Machine-learning estimates, not calculations

Calculations on O_i–Lu_Hf in m-hafnium dioxide with ML-estimated HSE06 (remark: shallow levels aren't counted) yield a transition level above valence band (-1/-3) of 2.7 eV.
With ML-HSE06, we obtain for K_i–C_i in 4H-silicon carbide in P63mc (remark: shallow levels aren't counted) a transition level above valence band (+2/+1) of 0.94 eV.
Calculations on Nb_Ga–Be_Ga in zinc-blende gallium(III) arsenide with ML-estimated HSE06 (remark: shallow levels aren't counted) yield a transition level above valence band (+1/0) of 0.65 eV.
With estimated HSE06, we obtain for C_i–C_O in monoclinic gallia (remark: shallow levels aren't counted) a transition level above valence band (+6/+4) of 1.19 eV.
With ML-HSE06, we obtain for K_i–As_O in hexagonal lanthanum(III) oxide in P-3m1 (remark: shallow levels aren't counted) a transition level above valence band (0/-2) of 5.16 eV.
Calculations on Fe_Al–Ba_Al in α-aluminium oxide in R-3c with estimated HSE06 (remark: shallow levels aren't counted) yield a transition level above valence band (-2/-3) of 7.86 eV.
Calculations on Ti_Zr–Cd_Zr in baddeleyite (zirconium oxide) with estimated HSE06 (remark: shallow levels aren't counted) yield a transition level above valence band (0/-1) of 1.19 eV.
Calculations on Cl_i–Ti_Ga in zinc-blende gallium(III) phosphide with surrogate HSE06 (remark: shallow levels aren't counted) yield a transition level above valence band (0/-1) of 1.47 eV.
Calculations on Li_i–As_O in cubic scandium(III) oxide with surrogate HSE06 (remark: shallow levels aren't counted) yield a transition level above valence band (+4/+2) of 1.85 eV.
Calculations on Ni on Hf's site next to Sb on Hf's site in HfSiO4 in I41/amd with surrogate HSE06 (remark: shallow levels aren't counted) yield a transition level above valence band (-4/-5) of 7.18 eV.
Calculations on P on C's site next to interstitial O in C in Fd-3m with ML-estimated HSE06 (remark: shallow levels aren't counted) yield a transition level above valence band (+1/-1) of 2.57 eV.
Calculations on H_i–F_i in HZO in Pc (ordered arrangement of the alloy atoms) with estimated HSE06 (remark: shallow levels aren't counted) yield a transition level above valence band (+1/0) of 0.9 eV.
With ML-estimated HSE06, we obtain for Mg_Ti–Be_Ti in antiferrodistortive strontium titanium oxide (remark: shallow levels aren't counted) a transition level above valence band (-2/-4) of 1.1 eV.
Calculations on Na_i–Na_B in hexagonal boron nitride with surrogate HSE06 (remark: shallow levels aren't counted) yield a transition level above valence band (+1/0) of 0.92 eV.
Calculations on Cl on O's site next to S on O's site in bixbyite In2O3 in Ia-3 with estimated HSE06 (remark: shallow levels aren't counted) yield a transition level above valence band (+5/+3) of 0.56 eV.
Calculations on N_i–Li_Al in wurtzite aluminum nitride in P63mc with ML-estimated HSE06 (remark: shallow levels aren't counted) yield a transition level above valence band (+3/+2) of 0.12 eV.
With surrogate HSE06, we obtain for a vanadium interstitial complexed with a Mn interstitial in c-silicon (remark: shallow levels aren't counted) a transition level above valence band (+1/0) of 0.79 eV.
With surrogate HSE06, we obtain for Y_In–Ga_P in zinc-blende indium(III) phosphide in F-43m (remark: shallow levels aren't counted) a transition level above valence band (+4/+2) of 0.04 eV.
Calculations on Sn on Ga's site next to interstitial Cr in wurtzite GaN in P63mc with estimated HSE06 (remark: shallow levels aren't counted) yield a transition level above valence band (+4/+3) of 0.07 eV.
Calculations on Zr_Si–B_Si in beta-silicon nitride in P63/m with estimated HSE06 (remark: shallow levels aren't counted) yield a transition level above valence band (0/-1) of 0.91 eV.
With surrogate HSE06, we obtain for Ba on W's site next to Ti on W's site in 2H-WSe2 in P63/mmc (remark: shallow levels aren't counted) a transition level above valence band (-2/-3) of 1.38 eV.
With surrogate HSE06, we obtain for Ga on Sn's site next to Sc on Sn's site in α-SnO in P4/nmm (remark: shallow levels aren't counted) a transition level above valence band (0/-2) of 0.52 eV.
Calculations on a pair made of a B-on-Zn substitution and Mn at an interstitial site in wurtzite ZnO with ML-predicted HSE06 (remark: shallow levels aren't counted) yield a transition level above valence band (+3/+2) of 0.99 eV.
With ML-HSE06, we obtain for P_W–Ge_W in 2H-tungsten disulphide in P63/mmc (remark: shallow levels aren't counted) a transition level above valence band (-2/-3) of 1.21 eV.
With surrogate HSE06, we obtain for V_Si–Zn_Si in sinoite (disilicon dinitride oxide) (remark: shallow levels aren't counted) a transition level above valence band (+1/0) of 0.83 eV.
With ML-estimated HSE06, we obtain for Mn on Sn's site next to Zn on Sn's site in rutile SnO2 in P42/mnm (remark: shallow levels aren't counted) a transition level above valence band (0/-1) of 1.23 eV.
With ML-estimated HSE06, we obtain for V_O–Al_Cu in cuprite dicopper oxide (remark: shallow levels aren't counted) a transition level above valence band (+1/0) of 1.3 eV.